Estimates, from a fitted model

ML-estimated C12 [GPa]
K2SCl6: 12.1
Sm0.92La0.08S: 16.7
Eu0.6Sn0.4S: 21.6
LaGePO6 (P312): 114
Li3Ho: 14.9
Eu2Pt2S7: 32.6
ZnH2: 19.6
GdCo2SiRh: 100
Na6WN4: 29.9
HgTe0.4S0.6: 45.5
ScAs3: 43.0
Zr1.9Sc0.1V3Fe: 100
IrTl2: 66
MnBrF: 34.6
CsSr3GeSb3F18: 19.8
OAu: 73
CrCl1.8I1.2 (P6_3/mcm): 12.9
MgAlCu2: 76
CsZn3PPb3O12: 63
Al0.8Co6.32W0.8536Mo0.0264: 169
RbBaCl3: 10.6
Sm2Cr2Os2C5: 140
Cr0.76P0.24O2: 126